Estimates, from a fitted model

Table. ML-estimated bulk modulus [GPa].
Sr0.92Co4Sb9.37Si2.63 (Im-3): 100
CuSe0.05S0.95: 77
Pr4Ni2SO11: 130
Ce0.04Zr0.96S2: 37
CsTl(SO4)2: 24
Yb3As2IrPt4: 150
LaGa5Co: 90
KGaSi2O6: 75
CsMgF3: 44
Tl2S3 (C2/c, No. 15): 24
Sc2NiC: 120
Ca2Sm2Bi3: 48
Ti12Co3Ni (Pmmm): 130
Cd2.99Y0.01Sb1.5Bi0.5: 45
Al(BrO3)3 (P63, No. 173): 27
KCaZn2F7: 60
Cs2Se: 14
BSe2: 14
Sc6Cu5Te2S12: 72
HAl2: 60
TbTeI: 22
Ti0.3Hf0.7N0.93: 260
Sc10Ge3: 73
LaW2YZr: 80
K0.6Na1.4MgC2O6: 61
CsCu3S2: 37
LaNd2HgPO8: 120
CsC3 (I4/mcm, No. 140): 21
LaP12Ir4: 180
NbV2 (Fd-3m, No. 227): 190
AlP0.95As0.05 (F-43m, No. 216): 90
NbCo3: 220